Estimated by a model fitted to DFT

ML-predicted DFT-HSE06 predicts that Zn on Si's site next to interstitial N in 4H-SiC in P63mc has a binding energy (positive if they attract) (Zn_Si(-2) + N_i(0) → Zn_Si–N_i(-2)) of 0.39 eV.

ML-predicted DFT-HSE06 gives the carbon-titanium pair (C_Ga–Ti_Ga) in cubic GaP (remark: shallow levels aren't counted) a transition level above valence band (+1/0) of 1.31 eV.

surrogate DFT-HSE06 gives the lanthanum-selenium pair (La_Si–Se_N) in β-Si3N4 (remark: shallow levels aren't counted) a transition level above valence band (+1/0) of 0.91 eV.

estimated DFT-HSE06 gives the calcium-vacancy pair (Ca_Ge–V_Ge) in hexagonal GeO2 a binding energy (positive if they attract) (Ca_Ge(-1) + v_Ge(0) → Ca_Ge–v_Ge(-1)) of 2.83 eV.